PbSc2Te3Se (Pnma) / ML-HSE / predicted band-gap energy: 1.38 eV
Zr₂PtGa₂ (C2/m) / ML-r²SCAN / free-carrier plasma frequency: 3.10 eV